Estimated by a model fitted to DFT

With estimated r2SCAN+rVV10, we obtain for Pd$_7$Se$_2$(001) on top of YN(100) (remark: this method failed a lab check: work of separation) a work of separation of 1.8 J/m².
Calculations on Pm-3m Ti3AlC(100) on Fm-3m ScAs(100) with estimated r2SCAN+rVV10 yield a work of separation of 2 J/m².
With estimated r2SCAN+rVV10, we obtain for Cd(0001) on top of Ti$_2$N(110) a work of separation of 2.6 J/m².
Calculations on Pa(101) on top of Ba$_2$Nb$_5$O$_9$(001) with estimated r2SCAN+rVV10 yield a work of separation of 2.7 J/m².